Crystal & Space group & Case & Theory & Remark & Result \\
\hline
cubic AlN & Fm-3m & Ni replacing Al (NiAl) & an ML model of the study of a defect (r²SCAN, against HSE06's band edges) & further charges may be stable & defect formation energy at mid-gap under the most favorable growth conditions 0.67 eV \\
monoclinic Bi₂Te₄O₁₁ & P2₁/c & Sn replacing Bi (SnBi), in the growth limit that most favours this defect & ML-r²SCAN with HSE06 band edges & further charges may be stable & defect formation energy E^f for a mid-gap Fermi level 1.50 eV \\
trigonal Ir₂SrP₂ & P3₂21 & Si replacing P (SiP), in the growth limit that most favours this defect & ML-r²SCAN with HSE06 band edges & further charges may be stable & defect formation energy E^f for a mid-gap Fermi level 0.28 eV \\
rhombohedral HfSc₂MgO₆ & R3 & Hf-on-Mg antisite (HfMg), in the growth limit that most favours this defect & ML-r²SCAN with HSE06 band edges & further charges may be stable & defect formation energy E^f for a mid-gap Fermi level -2.39 eV \\
Al2GeSe & I-42d & F on Se's site & an ML model of the study of a defect (r²SCAN, against HSE06's band edges) & further charges may be stable & defect formation energy at mid-gap under the most favorable growth conditions 2.15 eV \\
cubic NbTa₃O₁₀ & Pn-3 & B replacing O (BO), in the growth limit that most favours this defect & ML-r²SCAN with HSE06 band edges & further charges may be stable & defect formation energy E^f for a mid-gap Fermi level 0.64 eV \\
AcZrSbO6 & P-31c & O vacancy, in the growth that favours it most & ML-r²SCAN with HSE06 band edges & further charges may be stable & defect formation energy E^f for a mid-gap Fermi level 1.55 eV \\
ZnGaPS & R3m & Mn on Ga's site & an ML model of the study of a defect (r²SCAN, against HSE06's band edges, with one trapped carrier's self-interaction removed) & further charges may be stable & defect formation energy at mid-gap under the most favorable growth conditions 0.42 eV \\
monoclinic Hf₃Mn₂S₈ & C2/m & Mn-site vacancy (VMn), in the growth limit that most favours this defect & ML-r²SCAN with HSE06 band edges & further charges may be stable & defect formation energy E^f for a mid-gap Fermi level 0.82 eV \\
monoclinic GaIn₂F₅ & C2/c & Ni replacing Ga (NiGa), in the growth limit that most favours this defect & ML-r²SCAN+rVV10 with HSE06 band edges & further charges may be stable & defect formation energy E^f for a mid-gap Fermi level 0.69 eV \\
monoclinic ScAgSeS & Cc & Ca replacing Ag (CaAg), in the growth limit that most favours this defect & ML-r²SCAN+rVV10 with HSE06 band edges & further charges may be stable & defect formation energy E^f for a mid-gap Fermi level 1.41 eV \\
orthorhombic CdCu₂SiTe₂Se₂ & Fmm2 & Mg replacing Cu (MgCu), in the growth limit that most favours this defect & ML-r²SCAN+rVV10 with HSE06 band edges & further charges may be stable & defect formation energy E^f for a mid-gap Fermi level 0.94 eV \\